Machine-learning estimates, not calculations

monoclinic HfO2, C_Hf-Nb_Hf pair by ML-predicted HSE06 -> binding energy (positive if they attract) (C_Hf(-4) + Nb_Hf(-1) → C_Hf–Nb_Hf(-5)) 0.03 eV